Estimated by a model fitted to DFT

estimated HSE06 gives substitutional Mo on the Hf site with the Sn-on-Hf substitution as its nearest neighbour in monoclinic HfO2 a binding energy (positive if they attract) (Mo_Hf(+2) + Sn_Hf(0) → Mo_Hf–Sn_Hf(+2)) of 0.14 eV.